Estimates, from a fitted model

Columns: ML-estimated bandgap [electron volts]; ML-estimated formation enthalpy [eV/atom]; ML-estimated thermal conductivity [W/(cm K)]
ScB2BiO6 [R-3, #148] is 3.72 -2.60 0.0386
PdSnAgCrS6 is 0.85 -0.54 0.0126
YbGaFe2O6 [P63cm, #185] is 2.17 -2.36 0.058
W0.8Mo0.2O3 is 2.64 -2.14 0.050
Cs2S2Se3O16 is 4.47 -1.20 0.0127
MgSiSnTe4 is 0.90 -0.45 0.0060
HfHo2O5 is 5.32 -3.90 0.0436
ZnSrSeO [P63mc, #186] is 3.05 -2.03 0.0237
KSb3F10 is 5.15 -2.52 0.0089
FeRbP2S7 is 2.00 -0.66 0.0145
Rb3CaMn0.95O0.05N3 [R-3, #148] is 0.94 -0.49 0.0154
Ag4Ge7S16 is 2.48 -0.40 0.0106
KSi3Bi0.12P2.88 is 1.79 -0.42 0.0429
Rb2Cd0.95Cu0.05Se2O6 is 3.98 -1.44 0.0121
CuZnGe2NCl5 is 3.04 -0.83 0.0104
CoBa6H4O3 is 1.48 -1.45 0.0091
Ga4GeSb2S [I-42m, #121] is 0.83 -0.31 0.0459
Zn2KB3O7 is 4.25 -2.41 0.0313
Sn0.15Ca0.85Te is 2.02 -1.56 0.0116
PtTl2Se2 is 0.58 -0.34 0.0086
Hf2PdBa2O8 is 2.22 -3.01 0.0232
NaPSe2O7 is 5.13 -1.61 0.0173
Rb2La4Br15Ag is 4.45 -2.13 0.00483
PtBiBr3 is 1.36 -0.58 0.0057
Ba1.84Sr0.16ScTaO6 is 4.40 -3.56 0.0421
Ca2NaO4 is 4.32 -2.29 0.0278
Bi2Se0.67Te2.33 is 0.23 -0.19 0.0110
Li0.5Zn0.5In0.3Si1.7N3 [Cmc21, #36] is 4.42 -1.09 0.072
Cs2LiPO4 [P-1] is 6.33 -2.54 0.0089
CaAlInS4 is 3.48 -1.43 0.0138
Fe5SrRbO9 is 1.88 -1.95 0.0337
Ba2Cd0.75Ca0.25B6O12 is 4.99 -2.80 0.0256